Machine-learning estimates, not calculations

CdTe (F-43m), Ge migration by the vacancy mechanism, zinc-blende, on Cd's site, paired with a vacancy of Cd, charge 0 | estimated DFT (r2SCAN) | migration barrier 1.71 eV
monoclinic ZrO2 (#14), sodium-fluorine pair (Na_Zr–F_i) | ML-estimated hybrid DFT (HSE06) | binding energy (energy cost of separating the pair) for Na_Zr^{-1} + F_i^{0} → (Na_Zr-F_i)^{-1} 1.48 eV
InP, arsenic-arsenic pair (As_In–As_P) | surrogate hybrid DFT (HSE06) (remark: shallow levels aren't counted) | (+1/0) donor level below the conduction band 0.68 eV
monoclinic HfO2 (#14), indium-carbon pair (In_Hf–C_i) | estimated hybrid DFT (HSE06) | binding energy (energy cost of separating the pair) for Fermi level at the host's own trapped hole's level 0.75 eV
Si, nitrogen-beryllium pair (N_Si–Be_i) | ML-estimated hybrid DFT (HSE06) (remark: shallow levels aren't counted) | (+1/−1) transition level above the valence band 1.02 eV
β-Ga2O3 (#12), silver-nitrogen pair (Ag_Ga–N_i) | ML-predicted hybrid DFT (HSE06) | binding energy (energy cost of separating the pair) for neutral defects 2.59 eV
wurtzite ZnO (P63mc), Ti on Zn's site next to interstitial Cu | ML-estimated hybrid DFT (HSE06) | binding energy (energy cost of separating the pair) for Ti_Zn^{+2} + Cu_i^{+1} → (Ti_Zn-Cu_i)^{+3} -0.9 eV
corundum (Al2O3), beryllium-lithium pair (Be_Al–Li_Al) | ML-estimated hybrid DFT (HSE06) | binding energy (energy cost of separating the pair) for Fermi energy at the valence band edge -0.08 eV
rutile SnO2 (P42/mnm), Br on O's site next to interstitial Mn | ML-hybrid DFT (HSE06) | binding energy (energy cost of separating the pair) for Fermi energy at the conduction band edge 0.11 eV
cubic BN (F-43m), complex formed by a P dopant on a N site and a Zn dopant on a B site | ML-hybrid DFT (HSE06) | binding energy (energy cost of separating the pair) for Fermi energy at mid-gap -0.55 eV
SiC (P63mc), Zr migration by the vacancy mechanism, 4H, on Si's site, paired with a vacancy of Si, charge 0 | surrogate DFT (r2SCAN) | migration barrier 5.07 eV
MgO, selenium-yttrium pair (Se_O–Y_Mg) | ML-hybrid DFT (HSE06) (remark: shallow levels aren't counted) | (0/−1) acceptor level above the valence band 6.42 eV